Estimates for ideal, clean interfaces

film of C15 PrMg2 (111) on cubic TiN (100) by surrogate r2SCAN+rVV10 → ideal work of separation 1.67 J m-2
Pm-3m MgPd(100) on P63/mmc Ti(10-10) by surrogate r2SCAN+rVV10 → ideal work of separation 4.1 J m-2